Estimates from a network trained on simulations for known or invented materials.

Within ML-r2SCAN meta-GGA, Gd2SiO4Se [Pbcm] is found to have a static dielectric constant ε0 of 19.5.